Estimates, from a fitted model

# ML-estimated Debye temperature [K]; ML-estimated melting temperature [kelvins]; ML-estimated thermal conductivity κ [W/(cm K)]
YFFe [No. 62]: 360, 1500, 0.0418
LuTlPt4: 216, 1900, 0.089
BaCrAs2Ru: 257, 1600, 0.055
HoTiP: 342, 2200, 0.108
Pt0.8Ru0.2: 279, 1800, 0.434
KMn2P2: 291, 1300, 0.0338
CaAuSi3: 382, 1300, 0.300
Re3Sn6.64Ga0.36: 276, 1300, 0.098
LaCo2: 212, 1300, 0.114
TiPd0.36Be11.64: 933, 1800, 0.374
Nb0.84Mn2.16: 412, 1700, 0.060
Co6Nb6C: 411, 1700, 0.0347
NbTeS: 206, 1400, 0.058
CeAl6: 407, 1500, 0.286
FeTe0.828Se0.092: 198, 1200, 0.0203
V2Sb2Pd2OF2: 224, 1200, 0.0203